Surrogate-model predictions

hexagonal cobalt (0001)/SrMg (110) junction; ML-predicted r²SCAN+rVV10; work of separation 2.34 J/m²